Estimates, from a fitted model

compound | ML-estimated coefficient of linear thermal expansion [10⁻⁶ K⁻¹]
Zn0.96Ni0.04 = 23.2
NaSi0.87Ge0.13 = 30.2
RbY(TeO₄)₂ = 10.7
Pb₀.₈Mn₀.₂F₂ = 21.6
Pd7S4 = 12.1
CsAsO3 = 27.4
Cmc2₁ Y₂.₈₈Ca₀.₁₂GaO₆ = 10.2
Cr₂Ta₄O₁₃ = 5.1